Machine-learning estimates, not calculations

We ran ML-predicted r2SCAN+rVV10 on tetragonal titanium trialuminide (001) on a body-centered cubic sodium(100) substrate and found that its ideal work of separation (W_sep) is 1 J m⁻². When cubic cobalt disilicide (110) on a half-Heusler TaRuSb(110) substrate is calculated with ML-predicted r2SCAN+rVV10 (remark: this method failed a lab check: work of separation), the ideal work of separation (W_sep) is 3.4 J m⁻². We ran ML-predicted r2SCAN+rVV10 on tetragonal copper cadmium germanium selenide (001) on a cubic zinc sulfide (100) substrate and found that its ideal work of separation (W_sep) is 0.6 J m⁻². We ran ML-predicted r2SCAN+rVV10 on tetragonal Ir3Si(001) on a pyrochlore bismuth ruthenate (100) substrate and found that its ideal work of separation (W_sep) is 2.2 J m⁻². When cubic yttrium dodecaboride (110) on a cubic cadmium fluoride (110) substrate is calculated with ML-predicted r2SCAN+rVV10 (remark: this method failed a lab check: work of separation), the ideal work of separation (W_sep) is 2.2 J m⁻². When tetragonal ditungsten boride (101) on an orthorhombic V6Si5(110) substrate is calculated with ML-predicted r2SCAN+rVV10, the ideal work of separation (W_sep) is 5.2 J m⁻². When fluorite-type PtIn2(111) on a tetragonal barium tritelluride (100) substrate is calculated with ML-predicted r2SCAN+rVV10 (remark: this method failed a lab check: work of separation), the ideal work of separation (W_sep) is 1.2 J m⁻². We ran ML-predicted r2SCAN+rVV10 on tetragonal diplatinum silicide (100) on an orthorhombic phosphorus pentoxide (100) substrate (remark: this method failed a lab check: work of separation) and found that its ideal work of separation (W_sep) is 0.2 J m⁻². We ran ML-predicted r2SCAN+rVV10 on R-3c Ba3W2O9(11-20) on P42/mnm SnO2(101) and found that its ideal work of separation (W_sep) is 0.9 J m⁻². When rhombohedral SrSn2As2(0001) on a cubic Ni3Ge(111) substrate is calculated with ML-predicted r2SCAN+rVV10, the ideal work of separation (W_sep) is 1.5 J m⁻². When P63/mmc MoTe2(0001) on Fm-3m SnF3(110) is calculated with ML-predicted r2SCAN+rVV10, the ideal work of separation (W_sep) is 0.2 J m⁻². We ran ML-predicted r2SCAN+rVV10 on tetragonal CoPt(001) on an orthorhombic Rb2Se3(110) substrate (remark: this method failed a lab check: work of separation) and found that its ideal work of separation (W_sep) is 1.7 J m⁻². We ran ML-predicted r2SCAN+rVV10 on monoclinic tantalum diantimonide (10-1) on a hexagonal La10Si8O3(10-10) substrate and found that its ideal work of separation (W_sep) is 1.7 J m⁻². We ran ML-predicted r2SCAN+rVV10 on CrB-type tantalum monoboride (010) on a monoclinic alumina(100) substrate (remark: this method failed a lab check: work of separation) and found that its ideal work of separation (W_sep) is 1.3 J m⁻². When scheelite-type CaZnF4(001) on a tetragonal CuBSe2(101) substrate is calculated with ML-predicted r2SCAN+rVV10, the ideal work of separation (W_sep) is 0.6 J m⁻². We ran ML-predicted r2SCAN+rVV10 on P63/mmc Nb2GaC(0001) on R3m MoS2(0001) (remark: this method failed a lab check: work of separation) and found that its ideal work of separation (W_sep) is 2.4 J m⁻².